According to ML-r2SCAN, monoclinic Ir5O30Ta9 (space group No. 5) has an elastic shear modulus of 99 GPa.
At the ML-r2SCAN+rVV10 level, K (110) in contact with Li2O (111) (remark: this method failed a lab check) shows a work of separation W_sep of 0.19 J/m^2.
According to an ML model of a dielectric-dependent hybrid with spin–orbit coupling, the NaSbO3/Ba0.5Pb0.5TiO3 heterojunction, pseudomorphic on SrZr0.5Sn0.5O3(001) (remark: this method failed a lab check) has a ΔEc (Ba0.5Pb0.5TiO3 relative to NaSbO3) of 1.21 eV.
At the ML-r2SCAN+rVV10 level, triclinic Br4GdRb (space group No. 2) shows an elastic shear modulus of 7.9 GPa.